Estimates, from a fitted model

For each compound: ML-estimated energy gap [electron volts]; ML-estimated Debye temperature θ_D [kelvins]
La2MnNi4Sb6O24 is 2.55, 468
calcium zirconium oxide Ca6ZrO8 (#225) is 5.62, 584
beryllium gallium selenide BeGa2Se4 is 2.96, 291
Li3Mn3P6Ru2O30 is 1.75, 432
magnesium cadmium selenide Mg2CdSe3 is 3.17, 222
titanium tin oxide Ti0.27Sn0.73O2 (#136) is 3.53, 598
Sn0.62Te0.35Pb0.65Se0.38 is 0.26, 163
barium magnesium aluminum antimonide Ba2Mg10AlSb9 is 0.69, 234